ML-r²SCAN predicts that amorphous Al74Mg12Si9Sr5 oxide (remark: a learned potential made the glass) has a static dielectric constant ε_0 of 8.4.
ML-r²SCAN gives Al₃₇Se₃₃Si₅Te₂₅ glass (remark: a learned potential made the glass) a static dielectric constant ε_0 of 10.4.
ML-r²SCAN gives Hf₀.₄₇Zr₀.₂₇Al₀.₂₆O₁.₈₇ glass (remark: a learned potential made the glass) a static dielectric constant ε_0 of 18.0.
ML-r²SCAN predicts that AlMgOxNy glass (Al:Mg = 60:40, O:N = 91:9) (remark: a learned potential made the glass) has a static dielectric constant ε_0 of 9.1.